crystal & method & remark & electron barrier height [eV] \\
\hline
PdSn3–Si (110) interface, with Sr segregation & ML-r2SCAN with HSE06 band edges & this method failed a lab check & 0.63 \\
Ta2B–AlN (10-10) interface & ML-r2SCAN with HSE06 band edges & this method failed a lab check & 2.47 \\
VAu2–4H-SiC (0001) interface & ML-r2SCAN with HSE06 band edges & this method failed a lab check & 1.65 \\
TiRh3 on Ge(111) & ML-r2SCAN with HSE06 band edges & this method failed a lab check & 0.66 \\
ZrRu–Si (001) interface & ML-r2SCAN with HSE06 band edges & this method failed a lab check & 0.31 \\
Zr2Si–InGaAs2 (110) interface & ML-r2SCAN with HSE06 band edges & this method failed a lab check & -0.13 \\
NiAl–β-Ga2O3 (100) interface & ML-r2SCAN with HSE06 band edges & this method failed a lab check & 0.08 \\
Hf2Si–Cd2SeTe (001) interface & ML-r2SCAN with HSE06 band edges & this method failed a lab check & -0.04 \\
Mo3Si–AlGaN2 (10-10) interface & ML-r2SCAN with HSE06 band edges & this method failed a lab check & 1.75 \\
YIr–6H-SiC (000-1) interface & ML-r2SCAN with HSE06 band edges & this method failed a lab check & 1.57 \\
Ta2Co on Ga2AsP(001) & ML-r2SCAN with HSE06 band edges & this method failed a lab check & 1.06 \\
InBi–6H-SiC (0001) interface & ML-r2SCAN with HSE06 band edges & this method failed a lab check & 1.02 \\
Li–c-BN (001) interface & ML-r2SCAN with HSE06 band edges & this method failed a lab check & 3.02 \\
MoNi4 on diamond(110) & ML-r2SCAN with HSE06 band edges & this method failed a lab check & 4.36 \\
Ru2Si–SiGe (110) interface & ML-r2SCAN with HSE06 band edges & this method failed a lab check & 0.73 \\
Ag3Sb–Ge (001) interface & ML-r2SCAN with HSE06 band edges & this method failed a lab check & 0.62 \\
PtSn2–3C-SiC (001) interface & ML-r2SCAN with HSE06 band edges & this method failed a lab check & 0.63 \\
Ni2In–Ge (001) interface & ML-r2SCAN with HSE06 band edges & this method failed a lab check & 0.57 \\
Ca2In–Si (001) interface, with Te segregation & ML-r2SCAN with HSE06 band edges & this method failed a lab check & 0.32 \\
YRh on AlN(10-10) & ML-r2SCAN with HSE06 band edges & this method failed a lab check & 2.58 \\
Ni2Ga3–H-terminated diamond (001) interface & ML-r2SCAN with HSE06 band edges & this method failed a lab check & 4.91 \\
Zr3Ga2–Si (001) interface & ML-r2SCAN with HSE06 band edges & this method failed a lab check & 0.22 \\
CoZn13–diamond (001) interface & ML-r2SCAN with HSE06 band edges & this method failed a lab check & 4.72 \\
RhTe–Ga2AsSb (001) interface & ML-r2SCAN with HSE06 band edges & this method failed a lab check & 0.24 \\
PtSn4 on CdTe(001) & ML-r2SCAN with HSE06 band edges & this method failed a lab check & 0.34 \\
Sc3CoC4–GaAs (110) interface & ML-r2SCAN with HSE06 band edges & this method failed a lab check & 0.45 \\
Zr2Rh–Si (001) interface & ML-r2SCAN with HSE06 band edges & this method failed a lab check & 0.31 \\
ScB2–AlN (000-1) interface & ML-r2SCAN with HSE06 band edges & this method failed a lab check & 0.42 \\
ErAu–ZnO (0001) interface & ML-r2SCAN with HSE06 band edges & this method failed a lab check; 4f levels left out & -0.52 \\
TiNi2Ga–H-terminated diamond (001) interface & ML-r2SCAN with HSE06 band edges & this method failed a lab check & 4.91 \\
YH2–6H-SiC (0001) interface & ML-r2SCAN with HSE06 band edges & this method failed a lab check & 0.71 \\
TiPt8–Si (110) interface, with Pt segregation & ML-r2SCAN with HSE06 band edges & this method failed a lab check & 0.74 \\